Approximate values: calculated results with some random noise added.

The table lists the approximate HSE06 (Ansatz, unrelaxed) segregation energy relative to the bulk for substitutional B on Si site 2 (4 Ti and 2 Si neighbors) in the film of the amorphous Ti₀.₅₀Si₀.₅₀/Si contact (sample 14) as about -1.5 eV.
Going by approximate r2SCAN (VASP, relaxed), the segregation energy relative to the bulk for substitutional B on Si site 3 (4 Ti and 2 Si neighbors) in layer 1 of the a-Ti₀.₅₀(Si,Ge)0.50/Si₀.₅Ge₀.₅ interface (sample 6) should be -0.08 eV.
For reference, the approximate HSE06 + spin-orbit coupling segregation energy relative to the bulk for a substitutional tin impurity at the amorphous-Ti₀.₅₀Si₀.₅₀-on-Si contact (sample 9, atomic plane 2, Si site 4, first shell of 2 Ti and 4 Si) is about -0.47 eV.
Estimated segregation energy relative to the bulk for sample 12 of Si₀.₅Ge₀.₅ contacted by amorphous Ti₀.₅₀(Si,Ge)0.50 with the Si atom at site 1 of plane 1 (adjacent to 2 Ge and 2 Si) replaced by As (approximate r2SCAN (Ansatz, unrelaxed)): about -0.88 eV.
The table lists the approximate r2SCAN (VASP, relaxed) segregation energy relative to the bulk for the gallium dopant replacing silicon at site 3 of atomic plane 3 (coordinated by 4 Si) at the interface between silicon and amorphous Co₀.₅₀Si₀.₅₀, sample 2 as -0.10 eV.
